Approximate values: calculated results with some random noise added.

Checked the approximate r2SCAN+rVV10 with HSE06 band edges CBO (InGaAs$_2$ − Ga$_2$AsP) for tetragonal InGaAs$_2$(001) [zincblende (100)] grown on tetragonal Ga$_2$AsP(100) [zincblende (110)] and got about -1.12 eV.
Note that the approximate r2SCAN+rVV10 with HSE06 band edges CBO (ScPtSb − Cu$_2$ZnGeS$_4$) for ScPtSb(110)/Cu2ZnGeS4(110) is about 0.77 eV.
Density functional theory with approximate r2SCAN+rVV10 with HSE06 band edges puts the CBO (SiO$_2$ − BN) for trigonal SiO$_2$(01-11) grown on hexagonal BN(0001) at about 0.15 eV.
In the case of tetragonal TlInSe$_2$(100) grown on hexagonal MnTe(10-10), the CBO (TlInSe$_2$ − MnTe) from approximate r2SCAN+rVV10 with HSE06 band edges is -0.2 eV.
Density functional theory with approximate r2SCAN+rVV10 with HSE06 band edges puts the CBO (Ca$_3$WO$_6$ − BaAu$_2$P$_4$) for double perovskite Ca$_3$WO$_6$(010) grown on orthorhombic BaAu$_2$P$_4$(001) at about 0.8 eV.
The approximate r2SCAN+rVV10 with HSE06 band edges prediction for the CBO (HfO$_2$ − InGaP$_2$) of t-HfO$_2$(001) grown on tetragonal InGaP$_2$(001) [zincblende (100)] is about 0.3 eV.
The CBO (BAs − TiO$_2$) for F-43m BAs(111)B on P42/mnm TiO2(110), according to approximate r2SCAN+rVV10 with HSE06 band edges, is about 1.63 eV.
Property: CBO (Ca$_2$Ge − ZrSe$_2$); system: Pnma Ca2Ge(100) on P-3m1 ZrSe2(0001); approximate r2SCAN+rVV10 with HSE06 band edges value: 0.67 eV.
For reference, the approximate r2SCAN+rVV10 with HSE06 band edges CBO (Ca$_3$SnO − InGaP$_2$) for cubic Ca$_3$SnO(110) grown on tetragonal InGaP$_2$(100) [zincblende (110)] is about -1.4 eV.
In this work, the CBO (BeS − SiO$_2$) for cubic BeS(110) grown on trigonal SiO$_2$(01-11) at the approximate r2SCAN+rVV10 with HSE06 band edges level is about -2.3 eV.
If approximate r2SCAN+rVV10 with HSE06 band edges is used for rhombohedral AgInO$_2$(01-12) grown on tetragonal GeO$_2$(100), the resulting CBO (AgInO$_2$ − GeO$_2$) is about -0.5 eV.
Approximate r2SCAN+rVV10 with HSE06 band edges | P41212 MgAs4(100) on P4/nmm SnO(001) | CBO (MgAs$_4$ − SnO) | about 1.11 eV
We consider P-1 Nb2Se9(010) on R-3m Ba2NF(01-12), for which the approximate r2SCAN+rVV10 with HSE06 band edges CBO (Nb$_2$Se$_9$ − Ba$_2$NF) is about -0.70 eV.
For rhombohedral RbYS$_2$(0001) grown on trigonal BaMg$_2$Bi$_2$(0001), the approximate r2SCAN+rVV10 with HSE06 band edges CBO (RbYS$_2$ − BaMg$_2$Bi$_2$) is about 2.4 eV.
What does approximate r2SCAN+rVV10 with HSE06 band edges give for the CBO (PbTiO$_3$ − GeTe) of tetragonal PbTiO$_3$(210) grown on cubic GeTe(100)? 0.33 eV.
Modelling hexagonal InN(11-20) grown on cubic CuBr(110) with approximate r2SCAN+rVV10 with HSE06 band edges, one finds that the CBO (InN − CuBr) is about -1.8 eV.
